A fitted model's guesses for real and hypothetical materials:

- SnCu8B8C31N32 (P1): ML-r²SCAN predicted VBM–CBM gap 1.8 eV
- Tb3Y3F4 (P-3m1): ML-r²SCAN E_form -2.2 eV atom⁻¹
- Mo41Ti24Hf12P23 glass (at.%): ML-r²SCAN (remark: a learned potential made the glass; the modulus is about 15% above a fully relaxed glass's) elastic modulus (E) 163 GPa
- Sn5VTi4 (I4/m), (110) surface plane: ML-RPBE ΔE_O (RPBE) -1.5 eV
- CoMnLaGe2 (I-4m2), (110) surface plane: ML-r²SCAN work function 3.2 eV
- SrGa(PO4)2 (P21212): ML-HSE predicted VBM–CBM gap 0.6 eV
- FeY4 (I4/m), (110) surface plane: ML-RPBE ΔE_H (RPBE) -0.8 eV
- La2TeO6 (P2_1/c): ML-r²SCAN rigidity modulus 38 GPa
- Si0.62Ti0.38O0.8N0.8 glass: ML-r²SCAN+rVV10 (remark: a learned potential made the glass) elastic modulus (E) 146 GPa
- B2O3–SiO2–ZnO glass (32.5 mol% B2O3, 45 mol% SiO2, 22.5 mol% ZnO): ML-r²SCAN with HSE06's shift (remark: a learned potential made the glass; this method failed a lab check) predicted Eg (Tauc) 5.8 eV
- interface between crystalline Zr3Hf and a-ZrO2: ML-r²SCAN (remark: a learned potential made the glass) unrelaxed Wad 4.4 J m⁻²
- Ni2CsP2 (I4/mmm): ML-r²SCAN E_form -0.6 eV atom⁻¹
- Bi2MnSnO6 (R3): ML-r²SCAN+U average electron effective mass 0.9 m0
- Zr5As4Te (Immm), neutral vacant Zr site, at the Zr-rich extreme: ML-r²SCAN E_f 1.1 eV
- Ca7Si8Sb7PO (C2/m): ML-r²SCAN+rVV10 E_form -0.7 eV atom⁻¹
- Pt3K2S4 (Fmmm), S-site F: an ML model of the study of a defect (r²SCAN, against HSE06's band edges) (remark: further charges may be stable) defect formation energy at mid-gap under the most favorable growth conditions 2.3 eV